Estimated by a model fitted to DFT

ML-estimated DFT-HSE06 predicts that a magnesium–molybdenum defect pair (Mg_Hf–Mo_Hf) in ferroelectric orthorhombic HfO₂ has a binding energy of the complex for Mg_Hf²⁻ + Mo_Hf³⁻ ⇌ (Mg_Hf-Mo_Hf)⁵⁻ (energy cost of separating the pair) of -0.78 eV.